# A fitted model's guesses for materials that may not exist

Calculations on La3Y6Zr3Al40Si6(010) (Imm2) with ML-r²SCAN yield an O adsorption energy (r2SCAN) of -1.89 eV.
Calculations on Co3IrPd4(101) (P4mm) with ML-r²SCAN yield an energy of adsorption of HCOO (r²SCAN meta-GGA) of -1.73 eV.
With ML-RPBE, we obtain for Sc5GaS4(120) (I4/m) a RPBE ΔE_ads(*H) of 0.05 eV.
Calculations on Zr2Al5Co3Sn3Ir(011) (Amm2) with an ML model of the study of adsorption in HSE06 (starting from r²SCAN's structures) yield a HSE06-calculated sulfur adsorption energy ΔE_S of -2.31 eV.
With ML-BEEF-vdW, on RPBE's structures, we obtain for NbW(110) (Fd-3m) a BEEF-vdW hydrogen adsorption energy E_ads of -0.78 eV.
Calculations on BaLaMg2Zn2Ge2Pt2(001) (P1) with ML-RPBE yield a RPBE ΔE_ads(*H) of -0.16 eV.
With ML-r²SCAN, we obtain for La16BeAl7Ag8(201) (Pmm2) an energy of adsorption of CO (r²SCAN meta-GGA) of -2.31 eV.
Calculations on the (10-10) surface of ZrSi2 (P6222) with ML-RPBE yield a RPBE ΔE_ads(*H) of -0.34 eV.
Calculations on the (001) surface of Ti8Pa3SbO26 (P2/m) with an ML model of the study of adsorption in HSE06 (starting from r²SCAN's structures) yield a HSE06-calculated hydrogen adsorption energy ΔE_H of -0.34 eV.
With ML-RPBE, we obtain for Ca3MgNi8(11-20) (R3m) a RPBE ΔE_ads(*N) of -0.84 eV.
Calculations on Cu2MgSnSe3S(010) (Cm) with ML-RPBE yield a RPBE ΔE_ads(*H) of 0.42 eV.
With an ML model of the study of adsorption in HSE06 (starting from r²SCAN's structures), we obtain for Pd7PtAg4(112) (P-1) an E_ads of CO (HSE06) of -2.09 eV.
With ML-r²SCAN, we obtain for the (01-14) surface of Sr2Zn3Ag2HgPd3 (P3m1) an O adsorption energy (r2SCAN) of -0.54 eV.
Calculations on MgNb4Fe5(001) (P4/mmm) with ML-r²SCAN yield an energy of adsorption of OH (r²SCAN meta-GGA) of -1.71 eV.
With an ML model of the study of adsorption in HSE06 (starting from r²SCAN's structures), we obtain for Y17Te24(001) (I-4) a HSE06-calculated fluorine adsorption energy ΔE_F of -2.25 eV.
Calculations on CaInO(001) (P4/mmm) with ML-RPBE yield a RPBE ΔE_ads(*N) of 0.84 eV.
With an ML model of the study of adsorption in HSE06+D4 (starting from r²SCAN's structures), we obtain for copper stannate(111) (Ibca) an OH adsorption energy (HSE06+D4) of 0.93 eV.
Calculations on the (110) surface of Ti3Si (P42/n) with ML-RPBE yield a RPBE ΔE_ads(*N) of -2.19 eV.
With ML-r²SCAN, we obtain for Hf2Se3(10-1) (C2/m) a F adsorption energy (r2SCAN) of -2.08 eV.
With ML-r²SCAN, we obtain for the (1-12) surface of K2VMo7S16 (P1) a H adsorption energy (r2SCAN) of -0.33 eV.
Calculations on BaPd2Ge2(010) (Pmc21) with ML-RPBE yield a RPBE ΔE_ads(*O) of -0.61 eV.
With ML-RPBE, we obtain for Mn3AlB4(001) (Pmmm) a RPBE ΔE_ads(*O) of -1.20 eV.
With ML-RPBE, we obtain for Fe5Rh3(221) (Cmmm) a RPBE ΔE_ads(*O) of -0.55 eV.
With ML-r²SCAN, we obtain for Ti4MoN3(11-20) (P63/mmc) an O adsorption energy (r2SCAN) of -2.93 eV.
With an ML model of the study of adsorption in HSE06 (starting from r²SCAN+rVV10's structures), we obtain for W23Sn3Bi3(111) (P4/nmm) an E_ads of CO (HSE06) of -1.80 eV.
Calculations on Mg3Zr2Ga3(11-22) (P63/mcm) with ML-r²SCAN yield an energy of adsorption of NH3 (r²SCAN meta-GGA) of -1.17 eV.
Calculations on In6Fe9Bi2Pb3O24(11-1) (C2/c) with ML-r²SCAN yield an energy of adsorption of H2O (r²SCAN meta-GGA) of -0.89 eV.
Calculations on the (0001) surface of Cs2Sc2Sb2O7 (P-3m1) with an ML model of the study of adsorption in HSE06+D4 (starting from r²SCAN's structures) yield a CO adsorption energy (HSE06+D4) of -0.23 eV.
Calculations on the (001) surface of CaTa3B4 (Pmm2) with ML-RPBE yield a RPBE ΔE_ads(*O) of -1.71 eV.
Calculations on MnCu3Ga4(0001) (P63mc) with ML-RPBE yield a ΔE_CO* (RPBE) of -0.69 eV.
With an ML model of the study of adsorption in HSE06 (starting from r²SCAN's structures), we obtain for Pt3CuAl4(110) (Im-3m) an E_ads of HCOO (HSE06) of -1.98 eV.
Calculations on Zr5Pd5Cu2Au8(121) (P2/c) with an ML model of the study of adsorption in HSE06+D4 (starting from r²SCAN's structures) yield a HSE06+D4 adsorption energy of hydrogen of -0.62 eV.